Hf3MoC2N2 (space group No. 166) by ML-DFT-r2SCAN -> intrinsic resistivity at 300 K 44.3 μΩ-cm